Compound & Symmetry & Case & Functional & Remark & Result \\
\hline
InMg12Cd3Se16 & No. 217 & - & ML-r²SCAN & - & ε∞ (r2SCAN) 4.9 \\
CaIn2F8 & No. 14 & (101) slab & ML-r²SCAN & - & IP 9.2 eV \\
Ni6SF11 & No. 38 & - & ML-r2SCAN+U & - & hole effective mass mh* 4 mₑ \\
In0.1875Al0.8125As0.125P0.875/In0.9375Ga0.0625P heterojunction (substrate: InP(001)) & - & - & ML-HSE06 + SOC & this method failed a lab check & Ec(second layer) - Ec(first layer) -0.1 eV \\